Machine-learning estimates, not calculations

compound & case & functional & result \\
\hline
cuprite Cu$_2$O & pair made of Ag incorporated on the Cu sublattice and a vanadium interstitial & ML-predicted HSE & binding energy (positive if they attract) (Ag_Cu(0) + vanadium_i(0) → Ag_Cu–vanadium_i(0)) 0.34 eV \\
α-Al2O3 & first-neighbour pair formed by F occupying one O site and the Sn-on-Al substitution & ML-predicted HSE06 & reaction energy gain for F_O(-1) + Sn_Al(-1) + 2 e⁻ → F_O–Sn_Al(-4) 2.16 eV \\
fluorite CaF2 & La on the Ca sublattice as a nearest neighbour of an extra Cr atom between lattice sites & ML-HSE06 & energy gain upon La_Ca(0) + Cr_i(-1) → La_Ca–Cr_i(-1) 0.73 eV \\
α-quartz SiO2 & F_O-Cu_i complex & estimated HSE06 & binding energy in the neutral charge state 4.15 eV \\